Machine-learning estimates, not calculations

compound; functional; remark; result
cubic K₂SnCl₆(110)/monoclinic LaVO₄(001) interface; estimated r2SCAN+rVV10; -; work of interfacial separation 0.31 J m⁻²
bcc V(100)/β-WP₂(010) interface; estimated r2SCAN+rVV10; -; work of interfacial separation 4.4 J m⁻²
cubic LaTe(100)/tetragonal Pd₄Se(001) interface; estimated r2SCAN+rVV10; -; work of interfacial separation 2.75 J m⁻²
hexagonal ZnS(10-10) [4H polytype]/orthorhombic MgTe₂O₅(010) interface; estimated r2SCAN+rVV10; -; work of interfacial separation 0.67 J m⁻²
L10 NbIr(100)/β-Mo₂N(001) interface; estimated r2SCAN+rVV10; -; work of interfacial separation 4.02 J m⁻²
orthorhombic GeS(100)/cuprite Cu₂O(110) interface; estimated r2SCAN+rVV10; -; work of interfacial separation 1.28 J m⁻²
tetragonal Hf₅Te₄(110)/rhombohedral NiS(11-20) interface; estimated r2SCAN+rVV10; -; work of interfacial separation 1.51 J m⁻²
hexagonal AuSn(10-11)/cubic LaH₂(110) interface; estimated r2SCAN+rVV10; -; work of interfacial separation 1.88 J m⁻²
Im-3m Nb(100) on Pna21 ZnSiN2(100); estimated r2SCAN+rVV10; this method failed a lab check: work of separation; work of interfacial separation 2.9 J m⁻²
TiAl(101) on NaCl(110) (rock salt structure); estimated r2SCAN+rVV10; this method failed a lab check: a work of adhesion's change between two substrates; work of separation (WoS) 0.58 J m⁻²
P21212 Pd7Se4(010) on Pnnm Zr2Se(100); estimated r2SCAN+rVV10; -; work of interfacial separation 2.27 J m⁻²
tetragonal Pd₄S(110)/tetragonal TaO₂(100) interface; estimated r2SCAN+rVV10; -; work of interfacial separation 1.59 J m⁻²
Pm-3m NdZn(100) on I-42m Cu2CdSnS4(001); estimated r2SCAN+rVV10; this method failed a lab check: work of separation; work of interfacial separation 2.73 J m⁻²
tetragonal CoPt(001)/CsCl-type NdCd(110) interface; estimated r2SCAN+rVV10; -; work of interfacial separation 3.64 J m⁻²
L21 Co₂FeAl(100)/tetragonal K₂PdCl₄(111) interface; estimated r2SCAN+rVV10; this method failed a lab check: work of separation; work of interfacial separation 1.42 J m⁻²
P42/nmc Nb4O5(100) on Cmcm CaSO4(010); estimated r2SCAN+rVV10; this method failed a lab check: work of separation; work of interfacial separation 1.01 J m⁻²